Surrogate-model predictions

Crystal; Symmetry; Case; Theory; Remark; Result
beta-trisilicon tetranitride; P6₃/m; K_Si-Sb_Si complex; ML-HSE06; shallow levels aren't counted; (+1/0) level relative to the valence band maximum 0.78 eV
2H-moly disulfide; P6₃/mmc; Al_Mo-P_S complex; ML-estimated HSE06; -; binding energy Eb (n-type limit, EF = Ec, > 0 is attractive) -1.26 eV
zinc-blende indium monophosphide; F4̄3m; Ga_P-Na_In complex; estimated HSE06; -; binding energy Eb (Ga_P[0] + Na_In[-2] → (Ga_P-Na_In)[-2], > 0 is attractive) 0.43 eV
sphalerite-type cadmium(II) telluride; -; In_Cd-Re_Cd complex; ML-predicted HSE06; -; binding energy Eb (p-type limit, EF = Ev, > 0 is attractive) -0.17 eV
wurtzite beryllium monoxide; P6₃mc; Zr diffusing interstitially, +4 charge state; ML-r2SCAN; -; migration barrier 2.77 eV
wurtzite aluminium nitride; -; Zn_Al-Niᵢ complex; ML-HSE06; -; binding energy Eb (Zn_Al[-1] + Niᵢ[0] → (Zn_Al-Niᵢ)[-1], > 0 is attractive) 0.33 eV
4H-carborundum; -; complex formed by a Mo-on-C substitution and a vanadium-on-Si substitution; estimated HSE06; -; binding energy Eb (Mo_C[+1] + vanadium_Si[-1] → (Mo_C-vanadium_Si)[0], > 0 is attractive) 1.67 eV
fluorite-type nickel disilicide; Fm3̄m; migration of the P_Ni–v_Ni pair; estimated r2SCAN; -; migration barrier 2.67 eV
HfSiO4; I41/amd; Al on Hf's site next to interstitial H; estimated HSE06; -; binding energy Eb (Al_Hf[-1] + Hᵢ[-1] → (Al_Hf-Hᵢ)[-2], > 0 is attractive) -0.51 eV
ordered ferroelectric hafnium zirconate; Pc; B diffusing interstitially, +1 charge state; ML-predicted r2SCAN; -; migration barrier 1.28 eV
beta-gallium sesquioxide; C2/m; Ca_Ga-Fᵢ complex; ML-estimated HSE06; -; binding energy Eb (neutral pair from neutral constituents, > 0 is attractive) 1.14 eV
zinc-blende aluminium arsenide; F4̄3m; La diffusing interstitially, +3 charge state; estimated r2SCAN; -; migration barrier 1.52 eV